| crystal | functional | energy per unit interface area [J/m²] |
|---|---|---|
| MgB2/AlGaN2 (0001) stack | ML-DFT (r2SCAN) | 0.28 |
| ScPd/BAs (001) stack | ML-DFT (r2SCAN) | 0.14 |
| Ir2P/3C-SiC (001) stack | ML-DFT (r2SCAN) | 0.84 |
| Pt2Ge/CdSe (000-1) stack | ML-DFT (r2SCAN) | 0.80 |
| TiPt8/c-BN (001) stack | ML-DFT (r2SCAN) | 3.74 |
| RuGa/InAs (001) stack | ML-DFT (r2SCAN) | 0.79 |
| V3Pd/AlGaN2 (10-10) stack | ML-DFT (r2SCAN) | 1.34 |
| NbZn3 on AlN(0001) | ML-DFT (r2SCAN) | 1.97 |
| Sr5Ge3 on ZnO(10-10) | ML-DFT (r2SCAN) | -1.45 |
| CoAs/BeTe (110) stack | ML-DFT (r2SCAN) | 1.27 |
| PdCoO2/ZnTe (110) stack | ML-DFT (r2SCAN) | -1.16 |
| ZrNi3/α-Ga2O3 (0001) stack | ML-DFT (r2SCAN) | -1.30 |
| Ni4B3/GaN (0001) stack | ML-DFT (r2SCAN) | 1.76 |
| Tl/CdZnTe2 (001) stack | ML-DFT (r2SCAN) | 0.15 |
| Y2In/Si (110) stack | ML-DFT (r2SCAN) | -0.32 |
| Zr on H-terminated diamond(111) | ML-DFT (r2SCAN) | 0.76 |
| MgLa/InP (001) stack | ML-DFT (r2SCAN) | -2.23 |
| MoNi3/GaN (10-10) stack | ML-DFT (r2SCAN) | 2.01 |
| TaRu/SiGe (001) stack | ML-DFT (r2SCAN) | 0.20 |
| CoSn2/GaN (0001) stack | ML-DFT (r2SCAN) | 1.26 |
| Ga/Ga2AsSb (110) stack | ML-DFT (r2SCAN) | 0.57 |
| PdTe/Ga2AsSb (001) stack | ML-DFT (r2SCAN) | 0.43 |
| MgY/Si (110) stack | ML-DFT (r2SCAN) | -0.70 |
| Nb6C5/ZnO (000-1) stack | ML-DFT (r2SCAN) | -1.47 |
| W5Si3/β-Ga2O3 (100) stack | ML-DFT (r2SCAN) | 1.36 |
| TaAl3/Si (111) stack, with S segregation | ML-DFT (r2SCAN) | 0.94 |
| Hf2Ga3/Ga2AsP (110) stack | ML-DFT (r2SCAN) | 0.84 |
| YGa6/c-BN (110) stack | ML-DFT (r2SCAN) | 3.03 |
| TiPdGe/ZnO (000-1) stack | ML-DFT (r2SCAN) | -1.87 |
| CaPb3/ZnS (001) stack | ML-DFT (r2SCAN) | -0.69 |
| V2B3/In2AsP (110) stack | ML-DFT (r2SCAN) | 1.75 |
| MgEr/O-terminated diamond (110) stack | ML-DFT (r2SCAN) | -4.72 |